Estimated by a model fitted to DFT

Formula	Space group	System	Functional	Result
CoSi2	Fm-3m	vacancy-mediated Pt_Si (V_Si partner), fluorite-type	ML-predicted r2SCAN	long-range migration barrier 1.88 eV
hexagonal La2O3	-	Ta_La–V_La complex, q = -2	ML-estimated HSE06	kinetic barrier to long-range diffusion 2 eV
wurtzite AlN	-	Fe_i with charge +1	ML-predicted r2SCAN	activation energy for migration 1.21 eV
LaAlO3	R-3c	Mn atom at an interstitial site [+3], rhombohedral	ML-estimated r2SCAN	migration barrier 1.43 eV
ZrO2	P21/c	vanadium migration by the interstitial mechanism, monoclinic, charge +2	ML-r2SCAN meta-GGA	migration barrier 2.77 eV
Y2O3	Ia-3	P atom at an interstitial site in charge state +1, bixbyite	estimated r2SCAN	migration barrier 1.58 eV
β-Si3N4	-	interstitial Sb atoms, q = +3	ML-estimated r2SCAN	migration barrier 0.35 eV
YF3	Pnma	Ge migration by the interstitial mechanism, orthorhombic, charge 0	estimated r2SCAN	diffusion barrier 0.73 eV
W	Im-3m	S migration by the vacancy mechanism, bcc, on W's site, paired with a vacancy of W	ML-predicted r2SCAN	energy barrier for diffusion (excluding formation) 1.94 eV
GeO2	-	Pt atom at an interstitial site with charge +4, rutile	ML-r2SCAN	diffusion barrier 2.14 eV
YOF	-	Hf(i) with charge +4, rhombohedral	estimated r2SCAN	migration energy 2.17 eV
ZnS	F-43m	+3 state of the F_S–V_S complex, zinc-blende	ML-predicted r2SCAN	kinetic barrier to long-range diffusion 1.61 eV
Al2O3	R-3c	interstitial tantalum diffusion, corundum, charge +1	surrogate r2SCAN	migration barrier 2.78 eV
SiC	P63mc	Ti atom at an interstitial site [+4], 4H	ML-HSE06	hopping barrier for long-range diffusion 2.38 eV
anatase TiO2	-	F on interstitial sites in the +1 charge state	estimated r2SCAN	migration energy 1.58 eV
CdTe	F-43m	N migration by the interstitial mechanism, zinc-blende, charge -1	surrogate r2SCAN	migration barrier 0.91 eV
C	-	interstitial Pd with charge +2, diamond-cubic	ML-estimated r2SCAN	migration enthalpy 3.44 eV
AlAs	-	Sb(i)(+1), zinc-blende	estimated r2SCAN	kinetic barrier to long-range diffusion 1.07 eV
Si	Fd-3m	migration of interstitial lanthanum, diamond-cubic, charge +1	surrogate r2SCAN	activation energy for migration 1.33 eV
fluorite-type NiSi2	-	Sc on the Ni site paired with a Ni vacancy	ML-r2SCAN	activation energy for migration 3.3 eV
Cu2O	Pn-3m	migration of interstitial Mn, cuprite, charge 0	surrogate HSE06	migration barrier 0.48 eV
Sc2O3	-	mobile interstitial Cd in charge state +2, bixbyite	ML-r2SCAN	hopping barrier for long-range diffusion 1.24 eV
Ta	Im-3m	boron migration by the vacancy mechanism, bcc, on Ta's site, paired with a vacancy of Ta	estimated r2SCAN	migration energy 1.23 eV
InGaZnO4	P2/m	migration of interstitial Ar, ordered crystalline, charge 0	ML-r2SCAN	migration barrier 1.03 eV